compound  symmetry  functional  result
K3Rb2TlBr6  C2/m  ML-r²SCAN + spin-orbit coupling  conduction spin splitting coefficient α 0.000 eV Å
Y4Ru2Ga  R-3m  ML-r2SCAN meta-GGA  states at Fermi level 0.55 per eV per atom